trigonal Be$_{8}$Ti$_{8}$Te$_{7}$SO$_{48}$ (space group No. 149); ML-r2SCANh; formation energy: -2.24 eV per atom
PbHf$_{0.25}$Sn$_{0.75}$O$_{3}$/NaSbO$_{3}$ heterostructure grown on AgSbO$_{3}$(001); an ML model of a dielectric-dependent hybrid with spin–orbit coupling (remark: this method failed a lab check); electron barrier from the first layer into the second: -1.51 eV